A fitted model's guesses for materials that may not exist (not calculations).

With ML-r2SCAN with HSE06's shift, we obtain for amorphous Si0.38Te0.58Se0.04 (remark: a learned potential made the glass; this method failed a lab check) a predicted Tauc gap of 1.3 eV.
Calculations on amorphous Al0.61Ti0.24Ge0.15O1.7 with ML-r2SCAN with HSE06's shift (remark: a learned potential made the glass; this method failed a lab check) yield a predicted Tauc gap of 4.4 eV.
Calculations on amorphous Si0.17As0.44Sb0.09Se0.3 with ML-r2SCAN with HSE06's shift (remark: a learned potential made the glass; this method failed a lab check) yield a predicted Tauc gap of 1.2 eV.
Calculations on amorphous Ta0.63Hf0.31Ba0.06O2.25 with ML-r2SCAN with HSE06's shift (remark: a learned potential made the glass; this method failed a lab check) yield a predicted Tauc gap of 4.8 eV.